Approximate values from a learned model for known or invented materials (not first-principles results)

* amorphous Ga10Sb7As64Si19: ML-r2SCAN+D3 (remark: a learned potential made the glass) formation energy -0.2 eV/atom
* amorphous Al60As33Sr7 oxide: ML-r2SCAN (remark: a learned potential made the glass) formation energy -2.8 eV/atom
* amorphous Si46Al31Ta23 oxide: ML-r2SCAN (remark: a learned potential made the glass) formation energy -3.0 eV/atom
* amorphous Si80Sr20 oxide: ML-r2SCAN (remark: a learned potential made the glass) formation energy -3.0 eV/atom
* melt-quenched amorphous germanium-arsenic-selenium (35 at.% Ge, 12 at.% As and 53 at.% Se): ML-r2SCAN+D3 (remark: a learned potential made the glass) formation energy -0.1 eV/atom
* amorphous Si48Sc35Al17 oxide: ML-r2SCAN (remark: a learned potential made the glass) formation energy -3.2 eV/atom
* melt-quenched amorphous germanium-silicon-selenium (21 at.% Ge, 12 at.% Si and 67 at.% Se): ML-r2SCAN+D3 (remark: a learned potential made the glass) formation energy -0.2 eV/atom
* amorphous Ge16S63Se21: ML-r2SCAN+D3 (remark: a learned potential made the glass) formation energy -0.1 eV/atom
* melt-quenched amorphous Si33.1La2.9O51.2N12.8: ML-r2SCAN (remark: a learned potential made the glass) formation energy -2.5 eV/atom
* melt-quenched amorphous Al28.7Ga12.9O50.2N8.2: ML-r2SCAN (remark: a learned potential made the glass) formation energy -2.6 eV/atom
* amorphous Ti70Se30 oxide: ML-r2SCAN (remark: a learned potential made the glass) formation energy -2.4 eV/atom
* amorphous Si67Sc20Y13 oxide: ML-r2SCAN (remark: a learned potential made the glass) formation energy -3.2 eV/atom
* amorphous Sb70Al30 oxide: ML-r2SCAN (remark: a learned potential made the glass) formation energy -2.1 eV/atom
* melt-quenched amorphous germanium-silicon-tellurium (24 at.% Ge, 7 at.% Si and 69 at.% Te): ML-r2SCAN+D3 (remark: a learned potential made the glass) formation energy 0.1 eV/atom
* melt-quenched amorphous germanium-silicon-selenium-sulfur (22 at.% Ge, 13 at.% Si, 21 at.% Se and 44 at.% S): ML-r2SCAN+D3 (remark: a learned potential made the glass) formation energy -0.4 eV/atom
* melt-quenched amorphous Si-Al-La-O (cation ratio Si:Al:La = 53:32:15): ML-r2SCAN (remark: a learned potential made the glass) formation energy -3.1 eV/atom
* amorphous As23Sb27Se50: ML-r2SCAN+D3 (remark: a learned potential made the glass) formation energy -0.1 eV/atom
* melt-quenched amorphous Si32.5Al4O48.2N15.2: ML-r2SCAN (remark: a learned potential made the glass) formation energy -2.4 eV/atom
* melt-quenched amorphous arsenic-tellurium-selenium (36 at.% As, 4 at.% Te and 60 at.% Se): ML-r2SCAN+D3 (remark: a learned potential made the glass) formation energy 0.0 eV/atom
* amorphous Ga19Ge16Se54S11: ML-r2SCAN+D3 (remark: a learned potential made the glass) formation energy -0.4 eV/atom
* amorphous Ge23Al27Se44S6: ML-r2SCAN+D3 (remark: a learned potential made the glass) formation energy -0.6 eV/atom
* amorphous Ge12As88: ML-r2SCAN+D3 (remark: a learned potential made the glass) formation energy 0.0 eV/atom
* melt-quenched amorphous germanium-arsenic-tellurium (15 at.% Ge, 15 at.% As and 70 at.% Te): ML-r2SCAN+D3 (remark: a learned potential made the glass) formation energy 0.1 eV/atom
* amorphous Ge40Sb20Se18Te22: ML-r2SCAN+D3 (remark: a learned potential made the glass) formation energy 0.0 eV/atom
* amorphous As16Te49Se35: ML-r2SCAN+D3 (remark: a learned potential made the glass) formation energy 0.1 eV/atom
* melt-quenched amorphous Si-Y-Mg-O (cation ratio Si:Y:Mg = 37:33:30): ML-r2SCAN (remark: a learned potential made the glass) formation energy -3.2 eV/atom
* amorphous Mn oxynitride with 5% N: ML-r2SCAN (remark: a learned potential made the glass) formation energy -1.8 eV/atom
* melt-quenched amorphous Al-Mg-Si-O (cation ratio Al:Mg:Si = 42:40:18): ML-r2SCAN (remark: a learned potential made the glass) formation energy -3.0 eV/atom
* amorphous Al68Ta32 oxynitride with 7% N: ML-r2SCAN (remark: a learned potential made the glass) formation energy -2.9 eV/atom
* melt-quenched amorphous Si-La-Y-O (cation ratio Si:La:Y = 45:33:22): ML-r2SCAN (remark: a learned potential made the glass) formation energy -3.4 eV/atom
* melt-quenched amorphous Sc-Y-Ti-La-O (cation ratio Sc:Y:Ti:La = 49:36:8:7): ML-r2SCAN (remark: a learned potential made the glass) formation energy -3.5 eV/atom
* melt-quenched amorphous Mg-Al-Si-O (cation ratio Mg:Al:Si = 62:25:13): ML-r2SCAN (remark: a learned potential made the glass) formation energy -2.9 eV/atom